# Machine-learning estimates for real and hypothetical materials (not calculations)

According to ML-r2SCAN, the (010) surface of ScNbO3 (No. 2) has a VBM depth below vacuum of 3.45 eV.
At the ML-r2SCAN level, the (100) surface of GdOF (gadolinium oxyfluoride) (No. 62) shows a VBM depth below vacuum of 6.21 eV.
At the ML-r2SCAN level, the (001) surface of C13H19NO3 (No. 2) shows a VBM depth below vacuum of 4.99 eV.
At the ML-r2SCAN level, the (110) surface of Ta2Pd3Se8 (Pbam) shows a VBM depth below vacuum of 5.43 eV.
According to ML-r2SCAN+rVV10, the (010) surface of NaBiCl4 (sodium tetrachlorobismuthate) (No. 13) has a VBM depth below vacuum of 7.55 eV.
At the ML-r2SCAN+rVV10 level, the (100) surface of MgAl2Se4 (No. 82) shows a VBM depth below vacuum of 6.20 eV.
According to ML-r2SCAN, the (10-10) surface of GaCeO3 (No. 162) has a VBM depth below vacuum of 3.44 eV.
According to ML-r2SCAN, the (101) surface of FrRa2Nb3O10 (No. 123) has a VBM depth below vacuum of 5.24 eV.
At the ML-r2SCAN level, the (100) surface of HfZnGdIrTeO8 (P21) shows a VBM depth below vacuum of 4.79 eV.
According to ML-r2SCAN, the (010) surface of CaCu2O4 (Pmna) has a VBM depth below vacuum of 7.15 eV.
According to ML-r2SCAN+rVV10, the (11-20) surface of Bi2PbC2Se4S (No. 160) has a VBM depth below vacuum of 5.09 eV.
At the ML-r2SCAN+rVV10 level, the (100) surface of Be(IO3)2 (No. 15) shows a VBM depth below vacuum of 7.45 eV.
At the ML-r2SCAN level, the (110) surface of ordered Na6I1.5Cl1.5N (No. 225) shows a VBM depth below vacuum of 2.93 eV.
At the ML-r2SCAN level, the (010) surface of Zn20Al19Sb3As20S18 (Cm) shows a VBM depth below vacuum of 5.15 eV.
At the ML-r2SCAN level, the (110) surface of La4AlN5 (No. 36) shows a VBM depth below vacuum of 2.68 eV.
At the ML-r2SCAN+rVV10 level, the (110) surface of GaI2Cl (No. 87) shows a VBM depth below vacuum of 6.92 eV.
According to ML-r2SCAN+rVV10, the (11-20) surface of InBi7S4O8 (No. 187) has a VBM depth below vacuum of 4.95 eV.
According to ML-r2SCAN, the (010) surface of SnHfO4 (No. 65) has a VBM depth below vacuum of 7.60 eV.
At the ML-r2SCAN+U+rVV10 level, the (001) surface of KFePdO4 (P4/ncc) shows a VBM depth below vacuum of 3.51 eV.
According to ML-r2SCAN+rVV10, the (021) surface of C14H28Co3N6O20P4 (P-1) has a VBM depth below vacuum of 5.08 eV.
At the ML-r2SCAN level, the (010) surface of BaSnSe2O6 (No. 63) shows a VBM depth below vacuum of 5.42 eV.
According to ML-r2SCAN, the (11-20) surface of Rb2Sn2Ge2O7 (No. 164) has a VBM depth below vacuum of 5.24 eV.
At the ML-r2SCAN level, the (100) surface of K2WO3(TeO3) (No. 198) shows a VBM depth below vacuum of 5.73 eV.
According to ML-r2SCAN, the (10-10) surface of H10C13S2N4 (No. 150) has a VBM depth below vacuum of 5.38 eV.
At the ML-r2SCAN level, the (101) surface of Al3Te5 (P21) shows a VBM depth below vacuum of 5.29 eV.
According to ML-r2SCAN, the (100) surface of RaIn2O4 (No. 62) has a VBM depth below vacuum of 3.47 eV.
According to ML-r2SCAN, the (01-18) surface of Ra2AlNbO6 (R-3m) has a VBM depth below vacuum of 4.92 eV.
At the ML-r2SCAN+U level, the (112) surface of FeVMoO7 (No. 2) shows a VBM depth below vacuum of 7.75 eV.
At the ML-r2SCAN+rVV10 level, the (010) surface of Ag3NbS4 (No. 31) shows a VBM depth below vacuum of 6.00 eV.
According to ML-r2SCAN, the (111) surface of Zn2TiO4 (zinc orthotitanate) (No. 70) has a VBM depth below vacuum of 6.19 eV.
According to ML-r2SCAN, the (112) surface of Sr2Sn3O8 (No. 2) has a VBM depth below vacuum of 6.22 eV.
At the ML-r2SCAN+rVV10 level, the (010) surface of SbAsO3 (No. 14) shows a VBM depth below vacuum of 5.97 eV.